Rough figures, taken from calculations and perturbed at random.

System: In_Ge or In_Si at the interface between Si and the Si0.75Ge0.25(001) substrate (areal density 1.66 × 10¹⁴ cm⁻²) (remark: the alloy is an ordered stand-in); functional: approximate r²SCAN; segregation energy relative to bulk silicon: -0.1 eV.
The segregation energy from bulk InP for interstitial F at the In0.5Al0.5As/InP(001) interface (areal density 0.72 × 10¹⁴ cm⁻²), according to approximate r²SCAN, is about -0.5 eV.
The short answer is that the approximate r²SCAN segregation energy from bulk In0.5Ga0.5P for Mg in place of Al, Ga or In at the interface of In0.5Al0.5P on In0.5Ga0.5P(001) (0.78×10¹⁴ per cm²) is about 0.10 eV.
Here the segregation energy relative to bulk silicon for H as an interstitial at the interface of Ge on Si(111) (1.95×10¹⁴ per cm²) is given by approximate HSE06 as about 0.0 eV.
The predicted segregation energy relative to bulk silicon for the Si0.5Ge0.5/Si(001) heterojunction with P on an interfacial Ge or Si site (areal density 0.84 × 10¹⁴ cm⁻²) (remark: the alloy is an ordered stand-in), using approximate r²SCAN, is about 0.05 eV.
For interstitial Cu at the In0.5Ga0.5As/InP(001) interface (areal density 1.43 × 10¹⁴ cm⁻²), we find the approximate r²SCAN segregation energy from bulk InP to be 0.02 eV.
For substitutional S on Ge or Si sites at the Ge/Si(001) interface (areal density 1.69 × 10¹⁴ cm⁻²), the segregation energy relative to bulk germanium expected from approximate r²SCAN is -0.10 eV.
The approximate r²SCAN prediction for the segregation energy from bulk Al0.25Ga0.75As of Fe in place of Al or Ga at the interface of Al0.25Ga0.75As on GaAs(001) (1.56×10¹⁴ per cm²) is 0.0 eV.
Approximate HSE06 | the Si0.5Ge0.5/Si(110) heterojunction with Te on an interfacial Ge or Si site (areal density 1.19 × 10¹⁴ cm⁻²) (remark: the alloy is an ordered stand-in) | segregation energy from bulk Si0.5Ge0.5 | 0.02 eV
With approximate r²SCAN, the segregation energy from bulk In0.5Al0.5P for interstitial F at the In0.5Al0.5P/In0.5Ga0.5P(001) interface (areal density 0.78 × 10¹⁴ cm⁻²) is -0.11 eV.
Approximate HSE06 predicts the segregation energy from bulk In0.5Ga0.5P for the Bi-on-P substitutional defect at the interface of In0.5Al0.5P on (001)-oriented In0.5Ga0.5P (areal density 1.55 × 10¹⁴ cm⁻²) to be about 0.01 eV.
